Estimates for ideal, clean interfaces

Within ML-predicted r²SCAN+rVV10, cubic ZrOS (100) covered by cubic GaAs (110) is found to have an ideal work of separation (W_sep) of 1.01 J/m^2.

Fd-3m NdPt2(110) on Pm-3m ZrRu(100) was studied in ML-predicted r²SCAN+rVV10, where its ideal work of separation (W_sep) equals 4.07 J/m^2.